Learned estimates of DFT results for known or invented materials (not calculations):

Mn6Ge2Sn in C2/m by ML-PBEsol -> resistivity at 300 K 104 μΩ cm
LaNi2 in Fd-3m by ML-PBEsol -> resistivity at 300 K 29.8 μΩ cm
Tm3Ti2Fe6SiB8 in P4/mmm by ML-r2SCAN -> resistivity at 300 K 44.4 μΩ cm
Gd5W3O in I4/mcm by ML-PBEsol -> resistivity at 300 K 124 μΩ cm
BaCa2PdO5 in Immm by ML-r2SCAN -> resistivity at 300 K 54 μΩ cm
Mg3Al9Fe2CoB7 in P6_422 by ML-r2SCAN -> resistivity at 300 K 49 μΩ cm
SrThIn3 in I-4m2 by ML-PBEsol -> resistivity at 300 K 58 μΩ cm
Heusler HoAu2In by ML-r2SCAN -> resistivity at 300 K 20.5 μΩ cm
Ca3Ga2Ge2 in Immm by ML-r2SCAN -> resistivity at 300 K 55 μΩ cm
Co3Cu5Ag15Ru in Fm-3m by ML-PBEsol -> resistivity at 300 K 9.7 μΩ cm
CrFe2B4 in Immm by ML-r2SCAN -> resistivity at 300 K 23.8 μΩ cm
SrZn7Ni2Mo14O4 in I4/mmm by ML-r2SCAN -> resistivity at 300 K 70 μΩ cm
LaMg6Si2 in P4/mmm by ML-r2SCAN -> resistivity at 300 K 18.0 μΩ cm
Ti2W3N5 in Ama2 by ML-PBEsol -> resistivity at 300 K 34.0 μΩ cm
SrIn in Pm-3m by ML-PBEsol + SOC -> resistivity at 300 K 31.2 μΩ cm
Sc5Al5ZnAg8 in Imm2 by ML-r2SCAN -> resistivity at 300 K 35.3 μΩ cm